Estimates, from a fitted model

ML-estimated highest phonon frequency [cm⁻¹]:
P6₅22 Cl₃CsPd = 330
Ca3NaNbO6 = 750
Ni₃Te₀.₉₄W₀.₀₆O₆ = 720
Er₂Sn₂O₆.₉S₀.₁ = 760
Cd₂Si = 210
As₂MgSn = 300
B₄HfMg₂O₁₂Zr = 1300
P-3m1 BaMg₂N₂ = 500
SrIr₀.₄₃Pt₀.₅₇O₃ = 670
Cs3TbI6 = 140
C₅N₂Zr₆ = 620
Fe₂.₂₃Zr₀.₇₇O₄ = 700
Cl₁₂CoCs₄In₂ = 310
SrNi₀.₇₂Bi₂.₀₇₅₈P₀.₀₆₄₂ = 220
BeF₄Mn = 790
AgKN₂ = 1500